ML estimates for possibly hypothetical materials:

Pd solute in Ta at 900 K was studied in ML-r2SCAN, where its grain boundary segregation free energy equals -0.51 eV.
O in Ru at 600 K was studied in ML-r2SCAN, where its grain boundary segregation free energy equals -1.46 eV.
In solute in Pd at 800 K was studied in ML-r2SCAN, where its grain boundary segregation free energy equals -0.09 eV.
Within ML-r2SCAN, N in Pt at 550 K is found to have a grain boundary segregation free energy of -0.39 eV.
Within ML-r2SCAN, Zr solute in Ti at 900 K is found to have a grain boundary segregation free energy of -0.16 eV.
Pt solute in W at 900 K was studied in ML-r2SCAN, where its grain boundary segregation free energy equals -1.70 eV.
B solute in Al at 400 K was studied in ML-r2SCAN, where its grain boundary segregation free energy equals -0.88 eV.
V-doped hcp-Co at 700 K was studied in ML-r2SCAN, where its grain boundary segregation free energy equals -0.16 eV.
Within ML-r2SCAN, As solute in Cu at 900 K is found to have a grain boundary segregation free energy of -0.58 eV.
Within ML-r2SCAN, Li in Mo at 500 K is found to have a grain boundary segregation free energy of -0.59 eV.
Within ML-r2SCAN, Ir in Mo at 750 K is found to have a grain boundary segregation free energy of -1.25 eV.
K in Ni at 600 K was studied in ML-r2SCAN, where its grain boundary segregation free energy equals -2.01 eV.
Within ML-r2SCAN, Cr solute in Cu at 450 K is found to have a grain boundary segregation free energy of -0.31 eV.
Within ML-r2SCAN, Na solute in Al at 550 K is found to have a grain boundary segregation free energy of -0.81 eV.
Within ML-r2SCAN, Ga-doped hcp-Co at 800 K is found to have a grain boundary segregation free energy of -0.17 eV.
Fe in Ag at 500 K was studied in ML-r2SCAN, where its grain boundary segregation free energy equals -0.10 eV.
Within ML-r2SCAN, S solute in Ru at 700 K is found to have a grain boundary segregation free energy of -1.65 eV.
Within ML-r2SCAN, Sr solute in Rh at 800 K is found to have a grain boundary segregation free energy of -1.81 eV.
Within ML-r2SCAN, Li solute in Pd at 700 K is found to have a grain boundary segregation free energy of -0.01 eV.
Within ML-r2SCAN, Li solute in Au at 600 K is found to have a grain boundary segregation free energy of -0.08 eV.
Mg solute in Ir at 600 K was studied in ML-r2SCAN, where its grain boundary segregation free energy equals -0.41 eV.
Within ML-r2SCAN, Ga solute in Co at 500 K is found to have a grain boundary segregation free energy of -0.20 eV.
Au in Cu at 800 K was studied in ML-r2SCAN, where its grain boundary segregation free energy equals -0.32 eV.
O solute in Pd at 700 K was studied in ML-r2SCAN, where its grain boundary segregation free energy equals -0.53 eV.